According to ML-r²SCAN+rVV10 with HSE06 band edges, Fm-3m LiBr (110) grown on P63mc CdSe (0001)A has a valence band step from CdSe to LiBr of -1.55 eV.
At the ML-r²SCAN+rVV10 with HSE06 band edges level, I222 Ag2BaSnSe4 (100) grown on P-3m1 AgScSe2 (10-10) shows a valence band step from AgScSe2 to Ag2BaSnSe4 of 0.52 eV.
At the ML-r²SCAN+rVV10 with HSE06 band edges level, I41/a SrMoO4(001) on Pnma BaSi2O5(100) shows a valence band step from BaSi2O5 to SrMoO4 of -0.73 eV.
According to ML-r²SCAN+rVV10 with HSE06 band edges, I23 Bi12SiO20 (100) grown on F-43m InP (100), fit 2 has a valence band step from InP to Bi12SiO20 of -1.63 eV.
According to ML-r²SCAN+rVV10 with HSE06 band edges, P21/m TiS3 (10-1) grown on I41/a SrWO4 (001) has a valence band step from SrWO4 to TiS3 of 3.13 eV.
According to ML-r²SCAN+rVV10 with HSE06 band edges, Immm CsS (011) grown on R-3c Al2O3 (01-12) has a valence band step from Al2O3 to CsS of 3.48 eV.
According to ML-r²SCAN+rVV10 with HSE06 band edges, Fm-3m BaSe (100) grown on Ia-3 AgTaF6 (100) has a valence band step from AgTaF6 to BaSe of 2.87 eV.
At the ML-r²SCAN+rVV10 with HSE06 band edges level, P21/c Mg3P2O8 (011) grown on P-4m2 InGaSb2 (100) [zincblende (110)] shows a valence band step from InGaSb2 to Mg3P2O8 of -4.46 eV.
At the ML-r²SCAN+rVV10 with HSE06 band edges level, Fm-3m Mg2Sn(111) on P3121 Se(10-10) shows a valence band step from Se to Mg2Sn of 0.82 eV.
At the ML-r²SCAN+rVV10 with HSE06 band edges level, F-43m ZnS (110) grown on Imma Zn2SnO4 (100) [spinel (110)] shows a valence band step from Zn2SnO4 to ZnS of 1.07 eV.
At the ML-r²SCAN+rVV10 with HSE06 band edges level, Fm-3m Tl2PtCl6 (111) grown on P21/m ZrS3 (001) shows a valence band step from ZrS3 to Tl2PtCl6 of -0.70 eV.
According to ML-r²SCAN+rVV10 with HSE06 band edges, P-4m2 CdZnTe2 (001) [zincblende (100)] grown on Pnma Sr2Ge (100) has a valence band step from Sr2Ge to CdZnTe2 of -0.85 eV.
At the ML-r²SCAN+rVV10 with HSE06 band edges level, P4/nmm PrSF(001) on P6322 BaAl2O4(10-10) (remark: 4f levels left out) shows a valence band step from BaAl2O4 to PrSF of 1.39 eV.
At the ML-r²SCAN+rVV10 with HSE06 band edges level, P-3m1 CaI2 (0001) grown on Cmcm Sr2Ta2O7 (010) shows a valence band step from Sr2Ta2O7 to CaI2 of 0.49 eV.
At the ML-r²SCAN+rVV10 with HSE06 band edges level, R-3m KPrO2 (0001) grown on I41/amd SrCu2O2 (100) (remark: 4f levels left out) shows a valence band step from SrCu2O2 to KPrO2 of 0.78 eV.
According to ML-r²SCAN+rVV10 with HSE06 band edges, Fm-3m YN (100) grown on Pn-3m Cu2O (110) has a valence band step from Cu2O to YN of 0.26 eV.
At the ML-r²SCAN+rVV10 with HSE06 band edges level, F-43m ZnTe (110) grown on Immm Sr2PdO3 (001) shows a valence band step from Sr2PdO3 to ZnTe of 0.23 eV.
At the ML-r²SCAN+rVV10 with HSE06 band edges level, Pnma Sr2Si (001) grown on Cmcm Gd3NbO7 (100) (remark: 4f levels left out) shows a valence band step from Gd3NbO7 to Sr2Si of 3.88 eV.
At the ML-r²SCAN+rVV10 with HSE06 band edges level, P-4m2 CdZnTe2 (100) [zincblende (110)] grown on I4/mmm Sr4Bi2S (001) shows a valence band step from Sr4Bi2S to CdZnTe2 of -0.80 eV.
According to ML-r²SCAN+rVV10 with HSE06 band edges, R-3 NiTiO3 (10-11) grown on Fd-3m Ge (110), fit 2 has a valence band step from Ge to NiTiO3 of -3.02 eV.
According to ML-r²SCAN+rVV10 with HSE06 band edges, P42/m La2Pd2O5 (110) grown on P63/mmc WSe2 (0001) has a valence band step from WSe2 to La2Pd2O5 of -0.15 eV.
According to ML-r²SCAN+rVV10 with HSE06 band edges, Fm-3m KCl(100) on I41/amd HfSiO4(100) has a valence band step from HfSiO4 to KCl of 0.50 eV.
According to ML-r²SCAN+rVV10 with HSE06 band edges, Fm-3m Na2Te(111) on I4/mcm RbN3(001) has a valence band step from RbN3 to Na2Te of 1.90 eV.
At the ML-r²SCAN+rVV10 with HSE06 band edges level, P-3m1 CaCd2Sb2(0001) on P63/mmc WSe2(0001) shows a valence band step from WSe2 to CaCd2Sb2 of 1.20 eV.
At the ML-r²SCAN+rVV10 with HSE06 band edges level, Pnma Sb2Se3(100) on Pnma Sr2Ge(100) shows a valence band step from Sr2Ge to Sb2Se3 of -0.95 eV.
At the ML-r²SCAN+rVV10 with HSE06 band edges level, Pmn21 Cu2CdGeS4 (110) grown on P-3m1 SrMg2N2 (0001) shows a valence band step from SrMg2N2 to Cu2CdGeS4 of -0.27 eV.
At the ML-r²SCAN+rVV10 with HSE06 band edges level, Pnma BaSi2O5 (100) grown on P63/mmc MoSe2 (0001), fit 2 shows a valence band step from MoSe2 to BaSi2O5 of -0.87 eV.
At the ML-r²SCAN+rVV10 with HSE06 band edges level, Fm-3m PbS (100) grown on C2/c Nb2O5 (001), fit 3 shows a valence band step from Nb2O5 to PbS of 3.80 eV.
At the ML-r²SCAN+rVV10 with HSE06 band edges level, P42/nmc HfO2 (100) grown on F-43m GaAs (110) shows a valence band step from GaAs to HfO2 of -3.75 eV.
At the ML-r²SCAN+rVV10 with HSE06 band edges level, R-3c IrF3 (10-11) grown on Pmn21 Cu2CdSiS4 (110) shows a valence band step from Cu2CdSiS4 to IrF3 of -0.23 eV.
At the ML-r²SCAN+rVV10 with HSE06 band edges level, R-3m Bi2Se3 (0001) grown on F-43m TiPtSn (100) shows a valence band step from TiPtSn to Bi2Se3 of -0.48 eV.
According to ML-r²SCAN+rVV10 with HSE06 band edges, Fm-3m NaF (100) grown on Pm-3m K3AuO (110) has a valence band step from K3AuO to NaF of -5.17 eV.